# Learned estimates of DFT results (not calculations)

hexagonal BaTm$_{2}$O$_{4}$ [P$\bar{6}$, no. 174], Ba-on-Tm antisite by ML-r2SCAN with HSE06 band edges (remark: further charges may be stable; 4f levels left out) => charge-state transition level (0/+) referenced to the VBM 0.5 eV